# Learned estimates of DFT results for materials that may not exist (not simulated directly)

[an ML model of a dielectric-dependent hybrid + SOC] β-(Al₀.₇₅Ga₀.₂₅)₂O₃/β-AlGaO₃ heterojunction on β-Al₀.₂₅In₀.₂₅Ga₁.₅O₃(010) (remark: this method failed a lab check): VBO (β-Al₁.₅Ga₀.₅O₃ − β-AlGaO₃) = -0.1 eV